ML estimates for materials that may not exist.

| crystal | symmetry | case | functional | remark | result |
|---|---|---|---|---|---|
| tetragonal SnNiInAgSe4 | I-4 | Ni-on-In antisite, in the growth limit that most favours this defect | ML-r2SCAN+rVV10 with HSE06 band edges | further charges may be stable | defect formation enthalpy with the Fermi energy at midgap 0.65 eV |
| cubic NbCa3O | Pm-3m | (111) face | ML-r2SCAN+rVV10 | - | E_surf 1.01 J/m2 |
| orthorhombic HfCa11SN8 | Pna21 | - | ML-DFT (r2SCAN) | - | m_h 6.2 m_0 |
| AlN(11-20)/InGaSb2(100) [zincblende (110)] interface | - | - | ML-r2SCAN+rVV10 | this method failed a lab check | work of separation (WoS) 0.75 J/m2 |
| hexagonal CoSc6Se2 | P-62m | - | ML-DFT (r2SCAN) | without LO-TO splitting | ω_max(Γ) 264 1/cm |
| Ta2O5(100) (B-type pentoxide type)/CuZn(110) interface | - | - | ML-r2SCAN+rVV10 with HSE06 band edges | - | n-type Schottky barrier 0.56 eV |
| cubic In2V2O7 | Fd-3m | - | ML-r2SCAN+U | without LO-TO splitting | ω_max(Γ) 750 1/cm |
| orthorhombic Al5As3SeS2 | Pmc21 | - | ML-r2SCAN+rVV10 | - | enthalpy of formation -0.83 eV/atom |
| Y2PtAuGa4 | Amm2 | - | ML-DFT (r2SCAN) | - | enthalpy of formation -0.88 eV/atom |
| amorphous Al17Sb7Se68Te8 | - | - | ML-hybrid DFT (HSE06) | a learned potential made the glass | estimated E_g (without band tails) 1.74 eV |
| monolayer α-In2Se3 (octahedral In down) on RhTe2 | - | - | ML-r2SCAN+rVV10 with HSE06 band edges | this method failed a lab check | n-type Schottky barrier -0.15 eV |
| amorphous aluminum tantalum zirconium oxide (Ta/(Al+Ta+Zr) = 0.22, Zr/(Al+Ta+Zr) = 0.04) | - | - | ML-r2SCAN+rVV10 | a learned potential made the glass | tensile modulus 142 GPa |
| HfGeO4 | I-4 | - | ML-r2SCAN+rVV10 | - | bulk modulus B_0 23.8 GPa |
| C(111) (diamond structure)/Ce(001) interface | - | - | ML-r2SCAN+rVV10 with HSE06 band edges | - | n-type Schottky barrier 3.83 eV |
| amorphous Se-Ge-As (23 at.% Ge and 19 at.% As, balance Se) | - | - | ML-r2SCAN+D3 | a learned potential made the glass | formation energy E_f -0.11 eV/atom |
| rhombohedral Ir4MgSc3 | R-3m | (0001) face | ML-DFT (r2SCAN) | - | E_vac − E_F 3.86 eV |